Surrogate-model predictions

When an Ag3Sn (100)/Ta2Si (112) junction is calculated with estimated r²SCAN+rVV10, the work of separation is 2.51 J/m².
We ran estimated r²SCAN+rVV10 on a Zn (0001)/YGe3 (010) junction and found that its work of separation is 1.93 J/m².
When a CoPt (101)/In6WO12 (0001) junction is calculated with estimated r²SCAN+rVV10 (remark: this method failed a lab check: work of separation), the work of separation is 1.22 J/m².
When a PtIn2 (111)/Co2MnSi (110) junction is calculated with estimated r²SCAN+rVV10, the work of separation is 2.23 J/m².
We ran estimated r²SCAN+rVV10 on a ThSe (100)/CaHBr (001) junction (remark: this method failed a lab check: work of separation) and found that its work of separation is 0.3 J/m².
When a Zr (0001)/Nb (100) junction is calculated with estimated r²SCAN+rVV10, the work of separation is 3.88 J/m².
We ran estimated r²SCAN+rVV10 on the CoAl (110)/B-terminated aluminium diboride-structured ZrB2 (0001) interface (remark: this method has passed no lab check, and failed one on pairs that react) and found that its work of separation is 4.73 J/m².
When a MnIr (112)/Al (100) junction is calculated with estimated r²SCAN+rVV10, the work of separation is 3.95 J/m².